Ti16SnPdO36 [No. 147] was studied in ML-r²SCAN+U, where its E_form equals -3.06 eV per atom.